Estimates for ideal, clean interfaces

{"compound": "HfSi2 (001)/MnPt (001)", "method": "estimated r2SCAN+rVV10", "work of separation [J/m²]": 3.45}
{"compound": "F-43m GaSb(100) on F-43m LiAlSi(100)", "method": "estimated r2SCAN+rVV10", "work of separation [J/m²]": 2.41}